Properties predicted by machine learning for possibly hypothetical materials:

compound & theory & remark & Schottky barrier height for electrons [eV] \\
\hline
P6$_3$/mmc Ta$_2$GaC(0001)/F-43m CdTe(110) Schottky contact & ML-r²SCAN+rVV10 with HSE06 band edges & this method failed a lab check & -0.19 \\
Fm-3m LaS(100)/P6$_3$mc AlN(10-10) Schottky contact & ML-r²SCAN+rVV10 with HSE06 band edges & this method failed a lab check & 2.08 \\
Pm-3m TmTl(100)/P-43m Cu$_3$TaTe$_4$(110) Schottky contact & ML-r²SCAN+rVV10 with HSE06 band edges & this method failed a lab check; 4f levels left out & 0.56 \\
Fm-3m VN(100)/Cmce Ba$_2$PdF$_6$(100) Schottky contact, fit 2 & ML-r²SCAN+rVV10 with HSE06 band edges & this method failed a lab check & 0.97 \\